Surrogate-model predictions

Al(001)/ScPO$_{4}$(100)
functional: ML-predicted r²SCAN+rVV10
remark: this method failed a lab check: a work of adhesion's change between two substrates
ideal work of separation: 0.58 J/m2

Fe(110)/polar orthorhombic hafnia-structured HfO$_{2}$(210)
functional: ML-predicted r²SCAN+rVV10
remark: this method failed a lab check: a work of adhesion's change between two substrates
ideal work of separation: 1.55 J/m2

PtGe(011) (Pnma)/Ag(110) (Fm-3m)
functional: ML-predicted r²SCAN+rVV10
ideal work of separation: 1.79 J/m2

W(100) (Im-3m)/Fe$_{2}$B(001) (I4/mcm)
functional: ML-predicted r²SCAN+rVV10
ideal work of separation: 5.57 J/m2

LaBi(100) (Fm-3m)/Ba$_{4}$Sb$_{2}$O(001) (I4/mmm)
functional: ML-predicted r²SCAN+rVV10
remark: this method failed a lab check: work of separation
ideal work of separation: 0.45 J/m2

P-3m1 CaMg2Sb2(0001) on P63mc BeO(0001)B
functional: ML-predicted r²SCAN+rVV10
ideal work of separation: 1.13 J/m2

Cr(110)/LaAlO$_{3}$(11−20)
functional: ML-predicted r²SCAN+rVV10
remark: this method failed a lab check: a work of adhesion's change between two substrates
ideal work of separation: 1.89 J/m2

Ti$_{2}$O$_{3}$(01-12) (R-3c)/NdAlO$_{3}$(01-12) (R-3c)
functional: ML-predicted r²SCAN+rVV10
remark: this method failed a lab check: work of separation
ideal work of separation: 2.09 J/m2

RhTe(10-10) (P6$_{3}$/mmc)/TlI(111) (Cmcm)
functional: ML-predicted r²SCAN+rVV10
remark: this method failed a lab check: work of separation
ideal work of separation: 0.29 J/m2

PrMg(110) (Pm-3m)/ZnF$_{2}$(110) (P4$_{2}$/mnm)
functional: ML-predicted r²SCAN+rVV10
remark: this method failed a lab check: work of separation
ideal work of separation: 2.6 J/m2

YP(100) (Fm-3m)/HfIr$_{3}$(100) (Pm-3m)
functional: ML-predicted r²SCAN+rVV10
ideal work of separation: 4.46 J/m2

Bi$_{2}$Ir$_{2}$O$_{7}$(111) (Fd-3m)/Bi$_{2}$Te$_{2}$S(0001) (R-3m)
functional: ML-predicted r²SCAN+rVV10
remark: this method failed a lab check: work of separation
ideal work of separation: 0.65 J/m2